Estimated by a model fitted to DFT

formula & system & theory & remark & E(+1/0) - E$_{VBM}$ [eV] \\
\hline
4H-SiC & complex of fluorine substituting for carbon and scandium substituting for carbon & ML-DFT-HSE06 & shallow levels aren't counted & 1.62 \\
ZB GaAs & complex of zinc substituting for gallium and a chromium interstitial & ML-DFT-HSE06 & shallow levels aren't counted & 0.49 \\